Surrogate-model predictions (not first-principles results)

ML-r²SCAN run on Ga₂In₂PSb₃(110) slab (C2, monoclinic) finished: ionization energy = 4.83 eV
ML-r²SCAN run on Ba2SrV2O8 (R-3m), (0001) surface finished: ionization energy = 4.72 eV